amorphous Si52Ti41Y7 oxide by ML-r2SCAN (remark: a learned potential made the glass) -> form. energy -3.01 eV atom⁻¹
Te0.82Si0.18O1.66N0.23 glass by ML-r2SCAN+rVV10 (remark: a learned potential made the glass) -> energy of formation from the elements -1.30 eV atom⁻¹
β-Al1.5Ga0.5O3/β-In0.5Ga1.5O3 on β-Al0.5Lu1.5O3(001) by an ML model of a dielectric-dependent hybrid with spin–orbit coupling (remark: this method failed a lab check) -> valence band offset ΔEv (positive if lower in β-In0.5Ga1.5O3) -0.29 eV
TiO2-Ta2O5-HfO2 glass (molar ratio 50.3:19.8:29.9) by ML-r2SCAN+rVV10 (remark: a learned potential made the glass) -> Young's modulus E 114 GPa
Ir3Ni2 [R-3m], (01-15) slab by ML-r2SCAN -> electron work function 5.31 eV
HfO(CO3) [P-6m2] by ML-r2SCAN+rVV10 -> ΔHf -2.50 eV atom⁻¹
tetragonal FePt(101) contact on monoclinic ZrO2(111) by ML-r2SCAN+rVV10 with HSE06 band edges (remark: this method failed a lab check) -> n-type SBH 1.54 eV
ScHfRh2 [Fm-3m], (110) slab by ML-r2SCAN -> electron work function 3.98 eV
AgCuB2Se4 [P222_1], (170) slab by ML-r2SCAN+rVV10 -> surface formation energy 0.43 J m-2
Ti [P6_3/mmc], dilute Pt dopant by ML-r2SCAN -> heat of solution with respect to the pure elemental solute -1.80 eV
amorphous Zr40Co26Y19Ti15 oxide by ML-r2SCAN+rVV10 (remark: a learned potential made the glass) -> energy of formation from the elements -3.29 eV atom⁻¹
ordered Rb1.5Na0.5InBr3 [C2/m] by ML-r2SCAN+rVV10 -> hole effective mass 5.6 mₑ
K2ZnP4O12 [Cc], potassium vacancy (V(K)) by ML-HSE06 (remark: further charges may be stable) -> transition level ε(0/-1) measured from the VBM 0.80 eV
Al3Sc(111)/K2NiF4-structured Sr2TiO4(001) interface by ML-r2SCAN+rVV10 with HSE06 band edges -> n-type SBH -0.09 eV
Cu(111)/Nb-terminated aluminium diboride-structured NbB2(0001) interface by ML-r2SCAN+rVV10 (remark: this method failed a lab check) -> separation work 4.31 J m-2
Sr2PdZn3 [Fmmm], neutral Pd vacancy, Pd-rich by ML-r2SCAN -> energy of formation 1.75 eV
WO3 [P2_1/c], (11-3) slab by an ML model of the study of adsorption in HSE06 (starting from r2SCAN's structures) -> ΔE_H* (HSE06) -0.48 eV
LaRh2Zn3 [P6/mmm] by ML-r2SCAN -> incompressibility 120 GPa
Ba2H3I [P-3m1] by ML-r2SCAN -> high-frequency dielectric constant 4.11
Sb3S4 [R-3m], (0001) slab by ML-RPBE -> E_ads(N) from RPBE 1.41 eV
marcasite-type OsSb2(010)/trigonal SiO2(10-11) junction, lattice match 2 by ML-r2SCAN+rVV10 with HSE06 band edges -> valence band offset ΔEv (positive if lower in SiO2) 3.53 eV
Sr2CaMg2AgAu3 [Cmcm] by ML-r2SCAN -> intraband plasma frequency 3.89 eV
interface of In0.375Ga0.625As0.4375P0.5625 with Sn0.0625Ge0.9375, (001) orientation, at the in-plane lattice constant of GaAs by ML-HSE06 with spin–orbit coupling (remark: this method failed a lab check) -> conduction band offset ΔEc (positive if lower in In0.375Ga0.625As0.4375P0.5625) -0.08 eV
Hf4MnFe3Si3 [P4/mmm] by ML-r2SCAN -> incompressibility 157 GPa
Ca4V2O9 [P-3c1] by an ML model of a calculation of effective masses (r2SCAN on HSE06's structure, without spin-orbit coupling) -> mean hole effective mass mh* 7.9 mₑ
interface of Ge0.5Si0.5 with Ge0.125Si0.875, (001) orientation, at the in-plane lattice constant of Ge by ML-HSE06 with spin–orbit coupling (remark: this method failed a lab check) -> conduction band offset ΔEc (positive if lower in Si0.5Ge0.5) -0.34 eV
Li3FeO3 [R-3] by ML-r2SCAN+rVV10 -> ΔHf -1.96 eV atom⁻¹
Ca2Zn(BO3)2 [C2/m] by ML-r2SCAN -> total (electronic + ionic) dielectric constant 14.1
Ce3Eu8PaBr4O16 [Imma] by ML-r2SCAN+U -> ΔHf -3.29 eV atom⁻¹
Te50Ge39Sb11 glass by an ML model of a learned potential -> specific mass 5.60 g/cc
Ba3O4 [P4_2/mbc], (110) slab, from the bulk band edges by ML-r2SCAN -> E_vac − E_VBM 3.05 eV
MgB2C2 [Pnnm], (010) slab by ML-r2SCAN -> E_vac − E_VBM 2.30 eV